Surrogate-model predictions

Q: What does estimated r2SCAN give for tin migration by the interstitial mechanism in YOF in R-3m (rhombohedral, charge +4)?
A: The migration enthalpy is 2.7 eV.

Task: estimate the ML-estimated HSE06 result for one Si atom in place of a host N atom next to Be substituting for B in cubic BN.
Answer: binding energy associated with Be_B(-1) + Si_N(+1) → Be_B–Si_N(0) 0.49 eV

Task: estimate the ML-estimated HSE06 result for Y substituting for Ga next to a vacancy on the Ga site in β-Ga2O3 in C2/m.
Answer: binding energy of the -1 complex 0.43 eV

Q: What does ML-HSE06 give for Li at a site normally held by Si immediately neighbouring a single Cr interstitial in α-quartz SiO2?
A: The fixed-charge binding energy for Li_Si(-3) + Cr_i(+1) → Li_Si–Cr_i(-2) is 3.84 eV.

Q: What does ML-HSE06 give for an interstitial F atom directly beside an interstitial N atom in monoclinic HfO2?
A: The binding energy for F_i(-1) + N_i(+2) → F_i–N_i(+1) is 1.26 eV.

Task: estimate the ML-predicted HSE06 result for P on interstitial sites carrying total charge +1 in zinc-blende CdTe.
Answer: energy barrier for diffusion (excluding formation) 0.67 eV

Task: estimate the ML-HSE06 result for a complex of tin on the germanium site and zinc replacing a germanium atom in germanium.
Answer: binding energy for Sn_Ge(0) + Zn_Ge(-2) + h⁺ → Sn_Ge–Zn_Ge(-1) 0.1 eV

Q: What does ML-predicted HSE06 give for the Zn_Ti-V_Ti complex in anatase TiO2 in I41/amd (remark: shallow levels aren't counted)?
A: The energy of the +1/0 transition above the valence band top is 0.75 eV.

Q: What does ML-predicted HSE06 give for the Ba_Zn-S_O complex in wurtzite ZnO?
A: The binding energy of the pair in charge state +4 is 1.36 eV.

Task: estimate the ML-predicted HSE06 result for substitutional rhenium on the aluminum sublattice paired with a W_Al substitution in α-Al2O3 (remark: shallow levels aren't counted).
Answer: -2/-3 ionization level above the VBM 7.54 eV

Q: What does ML-HSE06 give for a single Li atom replacing Si and a single C atom replacing N side by side in β-Si3N4 (remark: shallow levels aren't counted)?
A: The transition level for -1/-2 relative to the VBM is 2.24 eV.

Task: estimate the estimated HSE06 result for Na at a site normally held by Zn immediately neighbouring a vacancy left by a missing Zn atom in zinc-blende ZnSe in F-43m (remark: shallow levels aren't counted).
Answer: transition level below conduction band (-2/-3) 1.11 eV

Task: estimate the surrogate HSE06 result for a nearest-neighbor pair of a La_Ga substitution and substitutional C on the Ga sublattice in wurtzite GaN (remark: shallow levels aren't counted).
Answer: depth of the +1/0 level below the CBM 0.17 eV

Task: estimate the ML-estimated HSE06 result for the P_W-Ti_W pair in 2H-WSe2.
Answer: binding energy (positive if they attract) (P_W(0) + Ti_W(-1) → P_W–Ti_W(-1)) 0.54 eV

Q: What does ML-predicted r2SCAN give for interstitial Al diffusion in ZnS in F-43m (zinc-blende, charge +1)?
A: The migration barrier is 1.05 eV.

Q: What does estimated HSE06 give for the Ta-on-Ga substitution adjacent to a single As atom replacing Ga in zinc-blende GaAs?
A: The binding energy (positive if they attract) (As_Ga(+1) + Ta_Ga(+2) → As_Ga–Ta_Ga(+3)) is -0.46 eV.